Values estimated by a neural network (not calculations).

Within ML-r2SCAN + spin-orbit coupling, monoclinic In6 S3 Sc2 Se9 in P21/m is found to have a r2SCAN band gap with spin-orbit coupling of 1.11 eV.

Within ML-r2SCAN+rVV10, tetragonal Ca2 In6 Mg1 Se4 Te8 in P-42m is found to have an elastic constant C11 of 40 GPa.